Estimates, from a fitted model

Columns: ML-estimated band gap [eV]; ML-estimated shear modulus [GPa]; ML-estimated melting point [K]; ML-estimated Debye temperature [K]
Sc1.56In0.44Se3 | 1.3, 29, 1553, 259
GeK2P2 | 1.7, 11, 977, 237
CuAsS1.93Te0.07 | 1.6, 28, 777, 292
La0.8Y0.2H3 | 2.1, 43, 1298, 415
FeS8Ta3 | 0.9, 33, 1432, 261
BrHoS | 3.7, 16, 1568, 188
Mg0.95SiZn0.05N2 (Pna21) | 5.5, 110, 2097, 888
EuAs4Se7 | 1.3, 17, 820, 190
TaS3.92Se0.08 | 1.2, 14, 1006, 200
Bi2Se2.98Te0.02 | 0.33, 19, 981, 180
As2CsFeO7 | 2.5, 31, 1211, 342
Br9PS | 2.3, 4.8, 331, 116
CrMn2O6Re | 0.9, 72, 1687, 466
Na2C0.75Ti0.25O3 | 4.0, 25, 1039, 443
CrIrO6Pt | 0.71, 90, 1609, 462
CrLa0.94Nd0.06O3 | 3.0, 100, 2690, 524